ML estimates for possibly hypothetical materials (not calculations).

| compound | symmetry | theory | ρ·λ [×10⁻¹⁶ Ω m²] |
|---|---|---|---|
| V5S2 | C2/c | ML-DFT (r2SCAN) | 21.5 |
| Sn<sub>2</sub>SrPd<sub>4</sub>Sb<sub>3</sub> | #115 | ML-r2SCAN+rVV10 | 17.5 |
| PtAlTe | #31 | ML-r2SCAN+rVV10 | 28.5 |
| In8Ga3Si6Rh7 | P63/mmc | ML-DFT (r2SCAN) | 26.7 |
| La<sub>3</sub>Y<sub>3</sub>NiPd<sub>10</sub> | #123 | ML-DFT (r2SCAN) | 30.0 |
| Sc<sub>2</sub>PtZn | #123 | ML-DFT (r2SCAN) | 11.9 |
| ScCoCuIr<sub>6</sub> | #162 | ML-DFT (r2SCAN) | 10.9 |
| Sc<sub>2</sub>TiAl<sub>4</sub>Co<sub>2</sub>Pt<sub>4</sub> | #157 | ML-DFT (r2SCAN) | 23.7 |